Estimates for ideal, clean interfaces

With ML-r2SCAN+rVV10, we obtain for tetragonal Mn₂Au(110) on a bcc Nb(100) substrate a W_sep of 3.22 J/m^2.

Calculations on hexagonal SrPd₅(101̄0) on a hexagonal Ta₂AlC(0001) substrate with ML-r2SCAN+rVV10 yield a W_sep of 5 J/m^2.